Surrogate-model predictions

Q: What does ML-estimated r2SCAN+rVV10 give for HgF<sub>2</sub>(110) on an AgInO<sub>2</sub>(01-12) substrate?
A: The interfacial work of separation is 1.21 J/m2.

Q: What does ML-estimated r2SCAN+rVV10 give for YSe(100) on a LaN(100) substrate (remark: this method failed a lab check: work of separation)?
A: The interfacial work of separation is 0.92 J/m2.

Task: estimate the ML-estimated r2SCAN+rVV10 result for Fm-3m ThSe(100) on Cmcm NbB(001).
Answer: interfacial work of separation 3.04 J/m2

Q: What does ML-estimated r2SCAN+rVV10 give for NiB(110) on a Cu<sub>2</sub>O(110) substrate (remark: this method failed a lab check: work of separation)?
A: The interfacial work of separation is 2.29 J/m2.